According to ML-r²SCAN, CrFeCo2Ag2Pd (C222) has a ρ × λ (best axis) of 12 ×10⁻¹⁶ Ω m². At the ML-r²SCAN level, CaEu2Cu4WO12 (#51) shows a ρ × λ (best axis) of 28 ×10⁻¹⁶ Ω m². At the ML-r²SCAN level, Y4Ni4Ga (#12) shows a ρ × λ (best axis) of 11 ×10⁻¹⁶ Ω m². At the ML-r²SCAN level, Ba3Pt3Zn (Cmcm) shows a ρ × λ (best axis) of 24 ×10⁻¹⁶ Ω m².